Machine-learning estimates, not calculations

[ML-predicted HSE] diamond cubic Si (Fd-3m), Ag on Si's site next to In on Si's site: association energy for Ag(Si) (q = +1) + In(Si) (q = -1) → (Ag(Si)-In(Si)) (q = 0) (positive if bound) = 1.37 eV
[surrogate HSE] alpha-Al2O3 (R-3c), Be on Al's site next to N on O's site (remark: shallow levels aren't counted): (4+/3+) CTL above the VBM = 0.6 eV
[surrogate HSE] bixbyite In2O3 (Ia-3), complex of substitutional Si on the O site and Li in an interstitial position (remark: shallow levels aren't counted): (3+/+) CTL above the VBM = 1.83 eV
[ML-estimated r²SCAN] rutile SnO2, Fe(i) diffusion, +3 charge state: migration barrier = 0.76 eV
[ML-HSE] AlN, complex of substitutional Sn on the Al site and substitutional Zr on the Al site: association energy for Fermi energy at the valence band edge (positive if bound) = -0.55 eV
[estimated HSE] cubic BN, complex of substitutional Al on the B site and substitutional W on the B site: association energy for Al(B) (q = 0) + W(B) (q = +3) → (Al(B)-W(B)) (q = +3) (positive if bound) = -0.05 eV
[surrogate r²SCAN] rutile GeO2, Mn(i) diffusion, +2 charge state: migration barrier = 0.51 eV
[ML-predicted HSE] cuprite (Cu2O), complex of substitutional Zr on the Cu site and Mn in an interstitial position: association energy for Fermi energy at the conduction band edge (positive if bound) = 0.89 eV
[ML-r²SCAN] 4H-SiC, vacancy-assisted diffusion of substitutional Sr on C sites, +2 charge state: migration barrier = 4.91 eV
[ML-HSE] monoclinic HfO2 (P21/c), Ba on Hf's site next to Be on Hf's site (remark: shallow levels aren't counted): (2−/3−) CTL above the VBM = 2.67 eV
[ML-HSE] zinc-blende ZnSe (F-43m), Ge on Zn's site next to Re on Zn's site: association energy for neutral pair from neutral constituents (positive if bound) = 0.33 eV
[ML-estimated HSE] wurtzite GaN (P63mc), Ge on Ga's site next to interstitial Li: association energy for Fermi energy at mid-gap (positive if bound) = -0.48 eV
[ML-estimated HSE] beta-Si3N4 (P6_3/m), complex of substitutional C on the Si site and K in an interstitial position (remark: shallow levels aren't counted): (0/−) CTL above the VBM = 3.37 eV
[ML-predicted HSE] MgO (Fm-3m), C on O's site next to Cu on Mg's site: association energy for C(O) (q = 0) + Cu(Mg) (q = 0) → (C(O)-Cu(Mg)) (q = 0) (positive if bound) = 1.29 eV
[ML-HSE] α-quartz SiO2 (P3_221), complex of substitutional P on the O site and Na in an interstitial position: association energy for P(O) (q = +1) + Na(i) (q = +1) → (P(O)-Na(i)) (q = +2) (positive if bound) = -0.99 eV
[ML-estimated HSE] α-SnO (P4/nmm), Fe on Sn's site next to K on Sn's site (remark: shallow levels aren't counted): (+/0) CTL above the VBM = 0.11 eV
[surrogate HSE] cubic CeO2, complex of substitutional Be on the Ce site and Co in an interstitial position (remark: shallow levels aren't counted): (2−/3−) CTL above the VBM = 3.5 eV
[estimated HSE] zinc-blende GaSb (F-43m), Ba on Ga's site next to Sc on Ga's site: association energy for Ba(Ga) (q = -1) + Sc(Ga) (q = 0) + h⁺ → (Ba(Ga)-Sc(Ga)) (q = 0) (positive if bound) = 0.04 eV
[ML-predicted HSE] rhombohedral LaAlO3 (R-3c), Cd on Al's site next to Si on O's site (remark: shallow levels aren't counted): (2−/3−) CTL above the VBM = 3.9 eV
[ML-predicted HSE] monoclinic ZrO2, complex of substitutional Cu on the Zr site and Na in an interstitial position (remark: shallow levels aren't counted): (2+/+) CTL above the VBM = 0.24 eV
[ML-predicted HSE] GaAs, complex of substitutional Ta on the Ga site and an As vacancy (remark: shallow levels aren't counted): (3+/2+) CTL above the VBM = 0.07 eV
[ML-HSE] InP, complex of substitutional Ga on the P site and substitutional Mg on the In site: association energy for neutral pair from neutral constituents (positive if bound) = 1.21 eV
[surrogate HSE] A-La2O3, complex of substitutional Si on the La site and N in an interstitial position (remark: shallow levels aren't counted): (6+/4+) CTL above the VBM = 0.79 eV
[ML-predicted HSE] ordered Hf0.5Zr0.5O2 (Pc), complex of K in an interstitial position and an O interstitial, ordered mixed crystal: association energy for K(i) (q = -1) + O(i) (q = -2) → (K(i)-O(i)) (q = -3) (positive if bound) = 0.48 eV
[surrogate HSE] monoclinic Ga2O3, complex of Co in an interstitial position and an O interstitial: association energy for Co(i) (q = +2) + O(i) (q = 0) → (Co(i)-O(i)) (q = +2) (positive if bound) = 0.26 eV
[estimated HSE] ZnO, complex of Cr in an interstitial position and Li in an interstitial position (remark: shallow levels aren't counted): (3+/2+) CTL below the CBM = 1.52 eV
[estimated HSE] cubic Y2O3 (Ia-3), complex of substitutional Cl on the O site and Be in an interstitial position: association energy for Cl(O) (q = -1) + Be(i) (q = 0) → (Cl(O)-Be(i)) (q = -1) (positive if bound) = 0.42 eV
[ML-r²SCAN] zinc-blende ZnS, vacancy-assisted diffusion of substitutional Nb on Zn sites, +1 charge state: migration barrier = 1.7 eV